Surrogate-model predictions

Formula; Functional; Remark; Result
Co₂FeAl(110) deposited on LaCuOSe(100); ML-estimated r2SCAN+rVV10; this method failed a lab check: work of separation; work of separation (WoS) 1.68 J/m²
Pd₃Sn(100) deposited on MoN(10-10); ML-estimated r2SCAN+rVV10; -; work of separation (WoS) 3.43 J/m²
Nb₂AlC(0001) deposited on Hf(10-10); ML-estimated r2SCAN+rVV10; -; work of separation (WoS) 4.51 J/m²
Pb(111) in contact with MgO(001) (rock salt type); ML-estimated r2SCAN+rVV10; this method failed a lab check: a work of adhesion's change between two substrates; interfacial cleavage energy 0.43 J/m²
MnIr(110) deposited on TiSi₂(010) [Cmcm]; ML-estimated r2SCAN+rVV10; -; work of separation (WoS) 4.23 J/m²
Sr(001) on GeO2(110) (rutile structure); ML-estimated r2SCAN+rVV10; this method failed a lab check: a work of adhesion's change between two substrates; interfacial cleavage energy 2.02 J/m²
Th(111) deposited on Cs₂HgO₂(110); ML-estimated r2SCAN+rVV10; this method failed a lab check: work of separation; work of separation (WoS) 3 J/m²
I4/mmm ZrH2(112) on Fm-3m Ir2P(111); ML-estimated r2SCAN+rVV10; -; work of separation (WoS) 3.39 J/m²